ML-r2SCAN+rVV10 predicts that a neutral vacancy on the Te sublattice in HgSb2Te (space group P4/mmm) (μ_Te at the Te-rich limit) has a defect formation enthalpy ΔH_f of 0.90 eV.